Y2Ho4CoNi3Pt2 (space group Pm) by ML-r2SCAN → formation enthalpy -0.67 eV atom⁻¹